Machine-learning estimates, not calculations

ML-r²SCAN+rVV10 gives Pt3Sn(111) bonded to NaF(001) (remark: this method failed a lab check: a work of adhesion's change between two substrates) an interface separation energy of 0.42 J/m².
ML-r²SCAN+rVV10 gives a PdCu3(110) (Pm-3m)/YB12(111) (Fm-3m) junction a work of separation per unit area of 3.85 J/m².
ML-r²SCAN+rVV10 gives an In(110) (I4/mmm)/CuPN2(110) (I-42d) junction (remark: this method failed a lab check: work of separation) a work of separation per unit area of 1.28 J/m².
ML-r²SCAN+rVV10 gives a CuCl(110) (F-43m)/CaGeN2(110) (I-42d) junction a work of separation per unit area of 0.93 J/m².
ML-r²SCAN+rVV10 predicts that a MoO2(010) (P21/c)/Nb5Si3(101) (I4/mcm) junction has a work of separation per unit area of 2.54 J/m².
ML-r²SCAN+rVV10 gives a HfO2(10-1) (P21/c)/TlI(010) (Cmcm) junction a work of separation per unit area of 0.53 J/m².
ML-r²SCAN+rVV10 predicts that a TiGa3(101) (I4/mmm)/MoO2(101) (P42/mnm) junction has a work of separation per unit area of 2.75 J/m².
ML-r²SCAN+rVV10 predicts that a TmIn3(111) (Pm-3m)/W(110) (Im-3m) junction has a work of separation per unit area of 3.24 J/m².
ML-r²SCAN+rVV10 gives a PbS(110) (Fm-3m)/PbSe(110) (Fm-3m) junction a work of separation per unit area of 1 J/m².
ML-r²SCAN+rVV10 gives P63/mmc PtSb(10-10) on Fm-3m TiC(100) a work of separation per unit area of 0.9 J/m².
ML-r²SCAN+rVV10 predicts that Fd-3m YPt2(110) on Fm-3m BaF2(110) (remark: this method failed a lab check: work of separation) has a work of separation per unit area of 1.37 J/m².
ML-r²SCAN+rVV10 predicts that F-43m BeS(111)B on P63/mmc InGaO3(10-10) has a work of separation per unit area of 1.82 J/m².